Estimated by a model fitted to DFT

Fd-3m NdPt2(111) on Pnnm CrB4(001) by ML-r2SCAN+rVV10 => work per unit area to separate the interface into two free surfaces 3.8 J/m²
film of hexagonal La(0001) on TiSi(210) by ML-r2SCAN+rVV10 => work per unit area to separate the interface into two free surfaces 2.34 J/m²